Surrogate-model predictions

We ran surrogate r2SCAN+rVV10 on cubic SiGe(110) on tetragonal TmOI(001) and found that its separation work is 0.3 J/m^2.

We ran surrogate r2SCAN+rVV10 on orthorhombic CaTi2O4(001) on cubic NaBr(100) (remark: this method failed a lab check: work of separation) and found that its separation work is 0.62 J/m^2.

When P4/nmm ZrSiS(001) on Pcca BiGaO3(100) is calculated with surrogate r2SCAN+rVV10 (remark: this method failed a lab check: work of separation), the separation work is 0.5 J/m^2.

When cubic Nb3Pt(111) on trigonal SrZn2As2(0001) is calculated with surrogate r2SCAN+rVV10 (remark: this method failed a lab check: work of separation), the separation work is 2.86 J/m^2.

We ran surrogate r2SCAN+rVV10 on fcc Cu(110) on trigonal GeO2(10-11) (remark: this method failed a lab check: work of separation) and found that its separation work is 1.93 J/m^2.

We ran surrogate r2SCAN+rVV10 on cubic KTaO3(100) on spinel MgIn2S4(100) and found that its separation work is 0.9 J/m^2.

When trigonal Sc2C(01-11) on L10 NbIr(110) is calculated with surrogate r2SCAN+rVV10, the separation work is 3.48 J/m^2.

When P-6m2 TaN(11-20) on Pnma CaH2(100) is calculated with surrogate r2SCAN+rVV10 (remark: this method failed a lab check: work of separation), the separation work is 2.28 J/m^2.

We ran surrogate r2SCAN+rVV10 on oP10-CrB4(100) on hexagonal BeO(10-10) (remark: this method failed a lab check: work of separation) and found that its separation work is 1.71 J/m^2.

We ran surrogate r2SCAN+rVV10 on α-Pt2Si(112) on orthorhombic Ir2Si(100) and found that its separation work is 3.39 J/m^2.

We ran surrogate r2SCAN+rVV10 on I41md TaAs(101) on Immm LiC(101) (remark: this method failed a lab check: work of separation) and found that its separation work is 0.97 J/m^2.

We ran surrogate r2SCAN+rVV10 on WC-type ZrTe(10-10) on tetragonal NbAs(001) and found that its separation work is 2.23 J/m^2.

When the La(001)/rock salt-type VC(110) interface is calculated with surrogate r2SCAN+rVV10 (remark: this method has passed no lab check, and failed one on pairs that react), the ideal work of separation (W_sep) is 3.63 J/m^2.

When cubic MgAu(111) on CsCl-type PrHg(110) is calculated with surrogate r2SCAN+rVV10, the separation work is 1.96 J/m^2.

When the Ca(001)/MnP-type PtSi(011) interface is calculated with surrogate r2SCAN+rVV10 (remark: this method has passed no lab check, and failed one on pairs that react), the ideal work of separation (W_sep) is 2.46 J/m^2.

When I4/mmm Pt2Si(112) on Fm-3m SrF2(110) is calculated with surrogate r2SCAN+rVV10 (remark: this method failed a lab check: work of separation), the separation work is 0.68 J/m^2.

When rutile RuO2(100) on orthorhombic GaO2H(100) is calculated with surrogate r2SCAN+rVV10 (remark: this method failed a lab check: work of separation), the separation work is 2.07 J/m^2.

When I4/m Ti5Se4(110) on Pm-3m SrTl(110) is calculated with surrogate r2SCAN+rVV10, the separation work is 1.06 J/m^2.

We ran surrogate r2SCAN+rVV10 on triclinic Nb2Se9(010) on hexagonal InN(11-20) and found that its separation work is 1.01 J/m^2.

We ran surrogate r2SCAN+rVV10 on tetragonal Hf2Si(101) on orthorhombic Ag2BaSnSe4(001) (remark: this method failed a lab check: work of separation) and found that its separation work is 1.92 J/m^2.

We ran surrogate r2SCAN+rVV10 on cubic TiC(100) on orthorhombic Cu3Ge(001) and found that its separation work is 2.11 J/m^2.

When bcc Cs(110) on rhombohedral Sr2NI(10-14) is calculated with surrogate r2SCAN+rVV10 (remark: this method failed a lab check: work of separation), the separation work is 0.23 J/m^2.

When P-3m1 SiTe2(10-10) on P6/mmm ScB2(10-11) is calculated with surrogate r2SCAN+rVV10, the separation work is 1.57 J/m^2.

When the V(110)/TiO2-terminated cubic perovskite-type SrTiO3(001) interface is calculated with surrogate r2SCAN+rVV10 (remark: this method failed a lab check: a work of adhesion's change between two substrates), the ideal work of separation (W_sep) is 2.97 J/m^2.

We ran surrogate r2SCAN+rVV10 on tetragonal CuAl2(101) on α-BaCu2S2(001) (remark: this method failed a lab check: work of separation) and found that its separation work is 2.16 J/m^2.

We ran surrogate r2SCAN+rVV10 on the Au(001)/Ti-terminated 211 MAX-type Ti2SnC(0001) interface (remark: this method has passed no lab check, and failed one on pairs that react) and found that its ideal work of separation (W_sep) is 4.34 J/m^2.

When I4/mmm In(101) on Im-3m Cs(111) is calculated with surrogate r2SCAN+rVV10, the separation work is 0.62 J/m^2.

When P41212 Ti5Si4(001) on Pm-3m Pd3Sn(111) is calculated with surrogate r2SCAN+rVV10, the separation work is 3.16 J/m^2.

We ran surrogate r2SCAN+rVV10 on hexagonal HfB2(11-20) on tetragonal MoO2(001) and found that its separation work is 3.04 J/m^2.

When tetragonal SrGa4(112) on orthorhombic Cr3C2(001) is calculated with surrogate r2SCAN+rVV10, the separation work is 2.63 J/m^2.

We ran surrogate r2SCAN+rVV10 on orthorhombic PbBi2S4(001) on cubic K2SiF6(110) and found that its separation work is 0.24 J/m^2.

When tetragonal ZrAl3(001) on cubic CoGa(110) is calculated with surrogate r2SCAN+rVV10, the separation work is 3.21 J/m^2.